Within ML-r²SCAN+rVV10, amorphous Si44Al36Y20 oxynitride with 5% N (remark: a learned potential made the glass) is found to have a formation energy per atom of -3.12 eV per atom.

Within ML-r²SCAN+U and HSE06, NaSbO(O2) (C2/m) is found to have a high-frequency dielectric constant of 2.97.

Within ML-r²SCAN with HSE06 band edges, the AlGaN2(10-10)–Y3Si5 interface (remark: this method failed a lab check) is found to have an n-type Schottky barrier height of 1.54 eV.

antimony(III) sulfide (C2/c) was studied in ML-r2SCAN, where its estimated VBM–CBM gap equals 1.73 eV.